Estimated by a model fitted to DFT

* cubic RbH(110)/monoclinic Ga2O3(100) interface: ML-r2SCAN+rVV10 ideal work of separation 0.98 J/m2